A fitted model's guesses for materials that may not exist (not calculations):

We ran ML-r2SCAN+rVV10 on the (022̄1) facet of rhombohedral Cu₃Sr (space group R3̄m) and found that its surface energy is 1.09 J/m2.
When SiO₂/HfO₂ (amorphous, oxide dipole layer with Lu/Ce = 50/50) is calculated with ML-r²SCAN (remark: a learned potential made the glass; this method failed a lab check; the HfO2 is largely crystalline), the threshold shift is -0.371 V.